amorphous Zn-Ga-Sn-O (cation ratio Zn:Ga:Sn = 45:29:26) / ML-r2SCAN meta-GGA (remark: a learned potential made the glass) / ε(0) 14
Pna21 MgGeN2(100) on P42/mnm TiO2(100) / ML-r2SCAN+rVV10 (remark: this method failed a lab check) / ideal work of separation (W_sep) 1.7 J/m2
monoclinic ZrF4·3H2O (space group P21/c) / ML-HSE06 hybrid DFT / predicted energy band gap 7.7 eV
tetragonal TiO2 (titanium dioxide) (space group P42/mnm), bromine replacing oxygen (BrO), Δμ at the growth limit of lowest defect ΔHf / ML-r2SCAN with HSE06 band edges (remark: further charges may be stable) / formation energy with the Fermi level at midgap 1.7 eV
Yb3Tl9V4Cu2O24 (space group P-4m2) / ML-r2SCAN meta-GGA / hole effective mass 6 m₀
(116)-oriented tetragonal As3GaIn2 surface (space group I-4m2) / ML-r2SCAN meta-GGA / valence band maximum below the vacuum level 5.1 eV
(103)-oriented tetragonal Al5Mn2Sc surface (space group I4/mmm) / ML-r2SCAN meta-GGA / specific surface energy 1.6 J/m2
interface between PdTi and a-HfO2, interfacial oxygen 4.5 nm⁻² / ML-r2SCAN meta-GGA (remark: a learned potential made the glass) / unrelaxed work of separation 3.8 J/m2
amorphous As77Al23 oxide / ML-HSE06 hybrid DFT (remark: a learned potential made the glass) / predicted electronic gap counting tail states 4.6 eV
Cu15Si4(100)/Cu3NbS4(100) Schottky contact / ML-r2SCAN+rVV10 with HSE06 band edges (remark: this method failed a lab check) / electron injection barrier 0.8 eV
(100)-oriented monoclinic Co6FeZn3 surface (space group P21/m) / an ML model of the study of adsorption in HSE06 (starting from r2SCAN+rVV10's structures) / adsorption energy E_ads of HCOO calculated with the HSE06 hybrid functional -1.7 eV
(001)-oriented tetragonal CaZn12 surface (space group I4/mmm) / ML-r2SCAN meta-GGA / specific surface energy 1.0 J/m2
orthorhombic N2OSrW (space group Pmc21) / ML-HSE06 hybrid DFT / predicted energy band gap 1.8 eV
CsBF4 (space group Pnma), Ba on Cs's site, in the growth that favours it most / ML-r2SCAN with HSE06 band edges (remark: further charges may be stable) / formation energy with the Fermi level at midgap -0.8 eV
monoclinic AgFO6Y4 (space group C2) / ML-r2SCAN meta-GGA / electronic dielectric constant 3.9
(110)-oriented triclinic As2PtRh2Si2Zr3 surface (space group P1) / ML-r2SCAN meta-GGA / specific surface energy 1.7 J/m2
trigonal Pd3P2S8 (palladium thiophosphate) (space group P-3m1), nitrogen replacing sulfur (NS) / ML-r2SCAN+rVV10 with HSE06 band edges (remark: further charges may be stable) / E(0/−) - E_VBM 1.2 eV
CaF2(111) on top of NbFeSb(100), fit 2 / ML-r2SCAN+rVV10 (remark: this method failed a lab check) / ideal work of separation (W_sep) 0.7 J/m2
monoclinic BiO4Y (space group P21/c) / ML-r2SCAN meta-GGA / mean linear CTE at 300 K 6 ×10⁻⁶ K⁻¹
BiMgVO5 (space group P21/c), interstitial H / ML-r2SCAN with HSE06 band edges (remark: further charges may be stable) / E(0/−) - E_VBM 4.1 eV
Al0.75Ga0.25As0.0625Sb0.9375/MgS0.4375Se0.0625Te0.5 heterostructure, strained to In0.125Al0.875Sb (001) / ML-HSE06 + spin-orbit coupling (remark: this method failed a lab check) / conduction band discontinuity ΔEc (positive if higher in the second layer) 0.0 eV
amorphous tungsten-aluminum-yttrium (68 at.% W, 19 at.% Al and 13 at.% Y) / ML-r2SCAN meta-GGA (remark: a learned potential made the glass) / energy of formation ΔEf 0.3 eV per atom
Ir(100)/Ba2Bi2O5(100) Schottky contact / ML-r2SCAN+rVV10 with HSE06 band edges (remark: this method failed a lab check) / electron injection barrier 1.2 eV
InP0.4375As0.5625/Cd0.375Mg0.625S0.1875Se0.8125 heterostructure, strained to InP (001) / ML-HSE06 + spin-orbit coupling (remark: this method failed a lab check) / valence band discontinuity ΔEv (positive if higher in the first layer) 1.3 eV